| Formula | Symmetry | Case | Functional | Remark | Result |
|---|---|---|---|---|---|
| Sr2NdSc2BO8 | P-1 | - | ML-r²SCAN | - | valence-band hole effective mass 3 m_e |
| amorphous H55B14N23C8 at 2.335 g/cm³ | - | - | ML-r2SCAN+rVV10 | a learned potential made the glass | Young's modulus 236 GPa |
| tetragonal Hf₃Ge₂(100)/hexagonal InGaO₃(101̄0) contact | - | - | ML-r2SCAN+rVV10 with HSE06 band edges | this method failed a lab check | n-type Schottky barrier 0.0 eV |
| α-cristobalite-type SiO₂(111)/CuZn(110) interface | - | - | ML-r2SCAN+rVV10 with HSE06 band edges | - | n-type Schottky barrier 4.7 eV |
| a-Ge₃₆Sb₁₆Te₄₈ | - | - | ML-r2SCAN with HSE06's shift | a learned potential made the glass; this method failed a lab check | predicted Tauc band gap 0.4 eV |
| 1L WSe₂ on an Ag(110) electrode | - | - | ML-r2SCAN+rVV10 | - | unrelaxed work of separation W_sep 0.7 J m-2 |
| Bi₁₅Sc₁₆GaO₄₈ | No. 146 | - | ML-HSE06 | - | high-frequency dielectric constant 5.0 |
| K₂Al₂O₅ | No. 60 | temperature: 300 | ML-r²SCAN | - | lattice contribution to the thermal conductivity at 300 K (directional average, single isotope per element, r2SCAN + BTE) 1.8 W m-1 K-1 |
| Sr₁₅CaMg₂Au₁₂ | No. 115 | - | ML-r²SCAN | - | compression modulus 35 GPa |
| Sr₃Al₃Ge₂TaO₁₄ | No. 4 | Ta vacancy (VTa) | ML-r2SCAN with HSE06 band edges | further charges may be stable | ε(1−/0) − Ev 2.0 eV |
| Fm-3m Al(111) on Pnma SrCaGe(100) | - | - | ML-r2SCAN+rVV10 with HSE06 band edges | this method failed a lab check | n-type Schottky barrier 0.6 eV |
| a-Al₀.₅₁Ca₀.₃₃Ta₀.₁₆O₁.₄₉₅ | - | - | ML-r2SCAN+rVV10 | a learned potential made the glass | Young's modulus 99 GPa |